Estimates, from a fitted model

# ML-estimated thermal conductivity [W/(m K)]; ML-estimated bulk modulus [GPa]; ML-estimated hardness [GPa]; ML-estimated Debye temperature θ_D [kelvin]; ML-estimated volume per atom [Å³]
Ti2CdSe5 1.0 59 2.1 220 22.8
HfRhSi 10 193 10 340 15.55
CoGeTa 7.9 207 9 410 14.20
BiAsSe3 0.62 37.9 0.9 180 26.1
BaMg2As2 4.9 44.8 4.1 320 26.9
Ca1.008Mg0.984Fe0.0046La0.0004Mn0.003C2O6 5.7 98 3.7 580 10.60
Zn1.7Cd1.3P2 2.2 69 2.7 270 19.85
TbSbPt 3.0 114 4.8 250 23.3
In4O3 2.6 65 4.2 270 17.72
Sr2YO3Cl 2.5 81 3.5 370 17.95
Ag2.95Cu0.05SbSe3 0.23 26.6 1.1 120 24.0
Cs3Na2Zn2Sb3 0.58 19.5 1.5 160 35.5
Lu4I3ClO4 2.9 43.6 3.4 200 21.8
Fe0.0672Mn1.0528Ir0.98As0.9 [F-43m] 4.9 153 5.7 260 15.30
Ge0.2Sn0.8O 2.8 38.5 3.0 300 17.61
SrZn(FeO2)2 2.8 110 6.2 410 12.57